ML estimates for materials that may not exist:

[ML-r2SCAN+rVV10] two-layer Hf₅P₂S₄ (remark: this method failed a lab check): interlayer separation energy = 0.39 J/m^2
[ML-HSE06 hybrid DFT] amorphous Si60Sc25Sr11La4 oxynitride with 14% N (remark: a learned potential made the glass): predicted band gap including tail states = 4.7 eV
[ML-r2SCAN+rVV10] Al2 Ga1 Ho1 S6 (space group No. 15), 300 K: monoisotopic lattice thermal conductivity = 1.6 W/m-K
[ML-r2SCAN with HSE06 band edges] LaGe contact to GaAs(001) (remark: this method failed a lab check): n-SBH = 0.3 eV
[ML-r2SCAN with HSE06 band edges] Sc₃Si₅ contact to AlN(101̄0) (remark: this method failed a lab check): n-SBH = 2.3 eV
[an ML model of a learned potential] amorphous As76Sc18Ta6 oxide: ρ = 3.8 g/cm^3
[ML-r2SCAN meta-GGA] (0 1 0)-oriented Ag1 Al1 La2 surface (space group No. 25): work function = 2.9 eV
[ML-r2SCAN meta-GGA] Al3 As3 In1 P1 (space group No. 160): enthalpy of formation = -0.6 eV atom⁻¹
[ML-r2SCAN+rVV10 with HSE06 band edges] BiTaO₄(110)/monoclinic Al₂O₃(100) stack: valence-band offset (BiTaO₄ minus Al₂O₃) = -0.2 eV
[ML-r2SCAN+rVV10] Ge1 Rb1 S1 Se2 Tl1 (space group No. 12): enthalpy of formation = -0.8 eV atom⁻¹
[ML-PBEsol + spin-orbit coupling] Bi3 Sc4 Se1 (space group No. 65): ρ(300 K) = 31 uOhm cm
[ML-HSE06 hybrid DFT] As32 Ni1 Si16 Zn16 (space group No. 3): predicted E_gap = 1.1 eV
[ML-r2SCAN with HSE06 band edges] LiGaO2 (space group I-42d), Ga on Li's site (remark: further charges may be stable): E(+1/0) - E_VBM = 4.2 eV
[ML-r2SCAN+rVV10] orthorhombic antiperovskite Ba₃GeO, neutral vacant oxygen site, O-rich growth conditions: defect formation energy = 6.7 eV
[ML-r2SCAN meta-GGA] SiO₂/HfO₂ (amorphous, oxide dipole layer with Ra/Pa = 75/25) (remark: a learned potential made the glass; this method failed a lab check; the HfO2 is largely crystalline): Vth change = -0.84 V
[an ML model of a learned potential] amorphous Ge77Al17Sc6 oxynitride with 9% N: ρ = 3.5 g/cm^3
[ML-r2SCAN meta-GGA] H1 La1 S2 (space group No. 1) (remark: without LO-TO splitting): highest Γ-point phonon frequency = 2442 cm⁻¹
[ML-r2SCAN meta-GGA] TiNi contact to GaP(001): interfacial energy γ = -0.2 J/m^2
[ML-HSE06 hybrid DFT] Ba6 F8 O1 (space group No. 148): predicted E_gap = 0.2 eV
[ML-r2SCAN+rVV10] (1 1 0)-oriented Sb3 Te4 Ti1 surface (space group No. 221): surface energy per unit area = 0.3 J/m^2
[ML-r2SCAN meta-GGA] In₃Ta gate on amorphous HfSiO₄ (remark: a learned potential made the glass; this method failed a lab check): WF_eff = 4.3 eV
[ML-r2SCAN+rVV10 with HSE06 band edges] Td-MoTe₂–single-layer WSi₂N₄ interface (remark: this method failed a lab check): n-SBH = 1.7 eV
[ML-DD-r2SCANH with spin-orbit coupling] Cd1 Mg1 O3 Zn1 (space group No. 8): predicted E_gap = 3.4 eV
[ML-HSE06 hybrid DFT] C₁₃H₉MnNO₅ (space group No. 74): predicted E_gap = 2.8 eV